CrLa6O12 in R-3, (0001) face by ML-r2SCAN+rVV10 → IP 5.5 eV